| Crystal | Theory | Remark | Elastic modulus [GPa] |
|---|---|---|---|
| Se-Ag-Te glass (27 at.% Ag and 4 at.% Te, balance Se) | ML-r2SCAN+rVV10 | a learned potential made the glass | 27.2 |